Estimated by a model fitted to DFT

We ran estimated HSE06 on Li on Al's site next to interstitial K in wurtzite AlN in P63mc and found that its binding energy (positive if they attract) (Li_Al(-1) + K_i(+1) → Li_Al–K_i(0)) is 1.4 eV.
When a F–N defect pair (F_{O}–N_{i}) in magnesium monoxide (MgO) in Fm-3m is calculated with ML-estimated HSE06, the binding energy (positive if they attract) (Fermi level at the valence band's top) is -1.01 eV.
When a La–Cl defect pair (La_{W}–Cl_{i}) in 2H-tungsten(IV) selenide is calculated with surrogate HSE06, the binding energy (positive if they attract) (La_W(0) + Cl_i(+1) → La_W–Cl_i(+1)) is 0.81 eV.
When a Li–N defect pair (Li_{Mo}–N_{S}) in 2H-moly disulfide in P63/mmc is calculated with surrogate HSE06, the binding energy (positive if they attract) (Li_Mo(-2) + N_S(-1) → Li_Mo–N_S(-3)) is -0.37 eV.